Output of a DFT surrogate (not calculations):

Compound; Method; Remark; n-SBH [eV]
tetragonal ZrH2(101) contact to cubic PbSe(111); ML-r²SCAN+rVV10 with HSE06 band edges; this method failed a lab check; -0.38
fcc Au(111) contact to cubic CaS(100); ML-r²SCAN+rVV10 with HSE06 band edges; this method failed a lab check; 1.53
D03 Fe3Al(110) contact to cubic RbCl(100); ML-r²SCAN+rVV10 with HSE06 band edges; this method failed a lab check; 2.18
fcc Pt(110) contact to rhombohedral YOF(0001), lattice match 2; ML-r²SCAN+rVV10 with HSE06 band edges; this method failed a lab check; 3.79
D0a TaNi3(001) contact to cubic Cs2GeF6(110); ML-r²SCAN+rVV10 with HSE06 band edges; this method failed a lab check; 1.90
hexagonal MoC(10-10) contact to rhombohedral Sb2TeSe2(0001); ML-r²SCAN+rVV10 with HSE06 band edges; this method failed a lab check; 0.11
cubic V3Sn(111) contact to orthorhombic MgB7(011); ML-r²SCAN+rVV10 with HSE06 band edges; this method failed a lab check; 0.80
Fd-3m HfW2(100) on Pnma MoO3(100); ML-r²SCAN+rVV10 with HSE06 band edges; this method failed a lab check; 0.17
tetragonal HfSiS(001) contact to perovskite YScO3(001); ML-r²SCAN+rVV10 with HSE06 band edges; this method failed a lab check; 3.70
fcc Pd(111) contact to cubic ZnAl2O4(110); ML-r²SCAN+rVV10 with HSE06 band edges; this method failed a lab check; 2.97
Fm-3m Ni(110) on Pnnm In4Te3(010); ML-r²SCAN+rVV10 with HSE06 band edges; this method failed a lab check; 0.14
cubic ScSb(100) contact to monoclinic BiVO4(010); ML-r²SCAN+rVV10 with HSE06 band edges; this method failed a lab check; 0.22
bcc Ta(110) contact to orthorhombic BaSiO3(001); ML-r²SCAN+rVV10 with HSE06 band edges; this method failed a lab check; 1.15
P63/mmc C(0001) on I-42d CuAlS2(101); ML-r²SCAN+rVV10 with HSE06 band edges; this method failed a lab check; 1.34
trigonal SiTe2(0001) contact to hexagonal AlN(10-10); ML-r²SCAN+rVV10 with HSE06 band edges; this method failed a lab check; 3.67
fcc Pd(110) contact to cubic SrTiO3(100); ML-r²SCAN+rVV10 with HSE06 band edges; this method failed a lab check; 0.69